Predictions of a model fitted to DFT for real and hypothetical materials (not simulated directly)

ML-r2SCAN run on monoclinic SrTe3O8 [C2/c] finished: DOS effective mass md* of the conduction band = 1.3 m0
ML-r²SCAN+rVV10 run on orthorhombic Ra5As4 [Cmce] finished: DOS effective mass md* of the conduction band = 2.1 m0